Estimated by a model fitted to DFT

Task: estimate the ML-predicted r²SCAN+rVV10 result for ThN(100)/NiO(100) (remark: this method failed a lab check: work of separation).
Answer: work of separation per unit area 1 J m-2

Q: What does ML-predicted r²SCAN+rVV10 give for P6/mmm TaB2(0001) on I-42d CuGaSe2(101) (remark: this method failed a lab check: work of separation)?
A: The work of separation per unit area is 2.8 J m-2.

Q: What does ML-predicted r²SCAN+rVV10 give for I-4 Cu2ZnSnSe4(001) on I-42m Cu2ZnGeSe4(001)?
A: The work of separation per unit area is 1 J m-2.

Task: estimate the ML-predicted r²SCAN+rVV10 result for Nb4AlC3(0001)/SnO2(100) (remark: this method failed a lab check: work of separation).
Answer: work of separation per unit area 4 J m-2

Task: estimate the ML-predicted r²SCAN+rVV10 result for AuZn(111)/cubic NbN(100).
Answer: work of separation per unit area 1.6 J m-2

Task: estimate the ML-predicted r²SCAN+rVV10 result for NaMgAs(001)/Ca2AsI(10-14).
Answer: work of separation per unit area 0.7 J m-2

Task: estimate the ML-predicted r²SCAN+rVV10 result for Pb2ZrTiO6(100) [perovskite (110)]/LiF(100).
Answer: work of separation per unit area 0.5 J m-2

Q: What does ML-predicted r²SCAN+rVV10 give for R32 Ni3Se2(10-11) on P63/mmc LiO(10-10) (remark: this method failed a lab check: work of separation)?
A: The work of separation per unit area is 0.3 J m-2.